These calculated values have been blurred a little, so none is exact

Q: What does approximate HSE06 give for C on O's site next to Zr on Al's site in alpha-Al2O3 (R-3c) (remark: C_O–Zr_Al(+5) may not be converged; the host may rearrange around C_O–Zr_Al(+5); C_O(+4) may not be converged)?
A: The complex binding energy ((C(O)-Zr(Al))••••• formed from C(O)•••• + Zr(Al)•, positive means attraction) is -1.28 eV.

Task: estimate the approximate HSE06 result for an Al(Hf)-Sc(Hf) pair in o-hafnium dioxide (No. 29) (remark: the host may rearrange around Al_Hf–Sc_Hf(0)).
Answer: complex binding energy (neutral pair from neutral constituents, positive means attraction) 1.58 eV

Q: What does approximate HSE06 give for an Al(Ga)-B(Ga) pair in α-gallium mononitride?
A: The donor level (+/0) above Ev is 0.24 eV.

Task: estimate the approximate r2SCAN result for migration of the tantalum interstitial in gallia (No. 12) (β-phase, charge state +3) (remark: In r2SCAN a form with the displaced host atom further from the guest, or the host further rearranged, lies up to 0.5 eV below the lowest compact form).
Answer: migration energy along [0 0 1] 0.81 eV

Task: estimate the approximate HSE06 result for B on C's site next to Ga on Si's site in 4H-SiC (P63mc).
Answer: double acceptor level (−/2−) above Ev 1.89 eV